{"compound": "SrYF5", "space_group": "No. 15", "system": "Y monovacancy, growth conditions most conducive to defect formation", "method": "ML-r2SCAN with HSE06 band edges", "remark": "further charges may be stable", "formation energy E_f of the defect with charge +2 for a Fermi level at the top of the valence band [eV]": 3.27}
{"compound": "Ca3Pb2P4", "space_group": "No. 14", "system": "N atom occupying a P lattice site, growth conditions most conducive to defect formation", "method": "ML-r2SCAN with HSE06 band edges", "remark": "further charges may be stable", "formation energy E_f of the defect with charge +2 for a Fermi level at the top of the valence band [eV]": 2.54}
{"compound": "Ag2ZnGeSe4", "space_group": "No. 82", "system": "Ho atom occupying an Ag lattice site, growth conditions most conducive to defect formation", "method": "ML-r2SCAN with HSE06 band edges", "remark": "further charges may be stable", "formation energy E_f of the defect with charge +2 for a Fermi level at the top of the valence band [eV]": 0.39}
{"compound": "Cu3SnO5", "space_group": "No. 8", "system": "C atom occupying an O lattice site, growth conditions most conducive to defect formation", "method": "ML-r2SCAN with HSE06 band edges", "remark": "further charges may be stable", "formation energy E_f of the defect with charge +2 for a Fermi level at the top of the valence band [eV]": 3.39}
{"compound": "ZnW2O7", "space_group": "No. 4", "system": "Mn atom occupying a Zn lattice site, growth conditions most conducive to defect formation", "method": "ML-r2SCAN with HSE06 band edges", "remark": "further charges may be stable", "formation energy E_f of the defect with charge +2 for a Fermi level at the top of the valence band [eV]": -4.13}
{"compound": "BeSe", "space_group": "F-43m", "system": "Cr on Be's site, in the growth that favours it most", "method": "ML-r2SCAN with HSE06 band edges", "remark": "further charges may be stable", "formation energy E_f of the defect with charge +2 for a Fermi level at the top of the valence band [eV]": 0.60}
{"compound": "Li3VZn5CdS10", "space_group": "No. 129", "system": "Cd on the Zn site, growth conditions most conducive to defect formation", "method": "ML-r2SCAN with HSE06 band edges", "remark": "further charges may be stable", "formation energy E_f of the defect with charge +2 for a Fermi level at the top of the valence band [eV]": 0.85}
{"compound": "ScBr3", "space_group": "Pm-3m", "system": "interstitial Sc, in the growth that favours it most", "method": "ML-r2SCAN with HSE06 band edges", "remark": "further charges may be stable", "formation energy E_f of the defect with charge +2 for a Fermi level at the top of the valence band [eV]": -4.37}
{"compound": "CuCdAlTe3", "space_group": "No. 8", "system": "Tc atom occupying a Cu lattice site, growth conditions most conducive to defect formation", "method": "ML-r2SCAN+rVV10 with HSE06 band edges", "remark": "further charges may be stable", "formation energy E_f of the defect with charge +2 for a Fermi level at the top of the valence band [eV]": 2.15}
{"compound": "Ba2GaNbO6", "space_group": "No. 225", "system": "Ti atom occupying a Nb lattice site, growth conditions most conducive to defect formation", "method": "ML-r2SCAN with HSE06 band edges", "remark": "further charges may be stable", "formation energy E_f of the defect with charge +2 for a Fermi level at the top of the valence band [eV]": -0.13}
{"compound": "ordered MgSn0.5Si0.5As2", "space_group": "No. 82", "system": "Mg monovacancy, growth conditions most conducive to defect formation", "method": "ML-r2SCAN with HSE06 band edges", "remark": "further charges may be stable", "formation energy E_f of the defect with charge +2 for a Fermi level at the top of the valence band [eV]": 1.61}
{"compound": "InGa3As4", "space_group": "P-43m", "system": "As on In's site, in the growth that favours it most", "method": "ML-r2SCAN with HSE06 band edges", "remark": "further charges may be stable", "formation energy E_f of the defect with charge +2 for a Fermi level at the top of the valence band [eV]": 0.31}
{"compound": "As2Se3", "space_group": "No. 62", "system": "As on the Se site, growth conditions most conducive to defect formation", "method": "ML-r2SCAN+rVV10 with HSE06 band edges", "remark": "further charges may be stable", "formation energy E_f of the defect with charge +2 for a Fermi level at the top of the valence band [eV]": 0.17}
{"compound": "GaB4As5", "space_group": "No. 82", "system": "Pt atom occupying a Ga lattice site, growth conditions most conducive to defect formation", "method": "ML-r2SCAN with HSE06 band edges", "remark": "further charges may be stable", "formation energy E_f of the defect with charge +2 for a Fermi level at the top of the valence band [eV]": 2.95}
{"compound": "ordered In0.5Ga0.5P", "space_group": "No. 160", "system": "P on the In site, growth conditions most conducive to defect formation", "method": "ML-r2SCAN+rVV10 with HSE06 band edges", "remark": "further charges may be stable", "formation energy E_f of the defect with charge +2 for a Fermi level at the top of the valence band [eV]": 0.14}
{"compound": "CsSnSe3", "space_group": "No. 2", "system": "Ga atom occupying a Se lattice site, growth conditions most conducive to defect formation", "method": "ML-r2SCAN+rVV10 with HSE06 band edges", "remark": "further charges may be stable", "formation energy E_f of the defect with charge +2 for a Fermi level at the top of the valence band [eV]": 0.52}